Surrogate-model predictions

wurtzite ZnO, Be at a Zn site paired with S substituting for O by ML-predicted HSE06 (remark: shallow levels aren't counted) -> +4/+2 thermodynamic level (from VBM) 0.16 eV
wurtzite GaN, Y_Ga-Co_i complex by ML-predicted HSE06 (remark: shallow levels aren't counted) -> transition level above valence band (+3/+2) 0.12 eV
zinc-blende GaAs (F-43m), vacant As site and Ba substituting for Ga side by side by ML-HSE06 -> binding energy associated with Ba_Ga(-1) + v_As(+1) → Ba_Ga–v_As(0) 1.84 eV
zinc-blende SiGe, substitutional Ni on the Ge site as a nearest neighbour of a single Pt atom replacing Ge, an ordered alloy by ML-HSE06 -> equilibrium binding energy at mid-gap 0.47 eV
zinc-blende CdTe, substitutional Si on the Cd sublattice diffusing with a Cd vacancy with charge 0 by ML-predicted HSE06 -> diffusion barrier 2.06 eV
fluorite CaF2, interstitial Bi atoms in charge state +1 by ML-estimated HSE06 -> activation energy for migration 1.17 eV
zinc-blende GaP, nitrogen substituting for phosphorus next to a Cu_i interstitial by ML-predicted HSE06 -> binding energy when E_F lies at the conduction band's bottom 0.59 eV
rutile SnO2, Sb-on-Sn substitution directly beside one Mn atom in an interstitial position by ML-estimated HSE06 (remark: shallow levels aren't counted) -> ε(+2/+1) above the valence band maximum 2.3 eV
Si (Fd-3m), Co migration by the interstitial mechanism, diamond-cubic, charge -1 by estimated r2SCAN -> activation energy for migration 0.35 eV
α-Al2O3, scandium replacing an aluminum atom beside carbon on the oxygen site by ML-estimated HSE06 (remark: shallow levels aren't counted) -> +6/+4 level relative to the VBM 1.01 eV
zinc-blende InP (F-43m), Mo on In's site next to S on P's site by ML-estimated HSE06 -> binding energy (positive if they attract) (Mo_In(-1) + S_P(+1) → Mo_In–S_P(0)) 0.74 eV
w-AlN, first-neighbour pair formed by Sr substituting for Al and an interstitial N atom by ML-estimated HSE06 (remark: shallow levels aren't counted) -> transition level below conduction band (+1/0) 4.27 eV
monoclinic ZrO2, nearest-neighbor pair of an extra, interstitial K atom and an In atom occupying a Zr site by estimated HSE06 (remark: shallow levels aren't counted) -> thermodynamic charge transition level (+1/0) from the valence band 0.4 eV
β-Si3N4, Ga in place of one N atom beside Be substituting for Si by estimated HSE06 (remark: shallow levels aren't counted) -> ε(-2/-3) above the valence band maximum 5.45 eV
zinc-blende SiC, nearest-neighbor pair of sulfur on the carbon site and nitrogen at a carbon site by ML-HSE06 -> binding energy (positive if they attract) (Fermi level at mid-gap) -0.94 eV
2H-WS2 (P63/mmc), Nb substituting for W paired with Be on the W sublattice at nearest-neighbour distance by ML-predicted HSE06 (remark: shallow levels aren't counted) -> ε(-1/-2) measured down from the conduction band edge 0.7 eV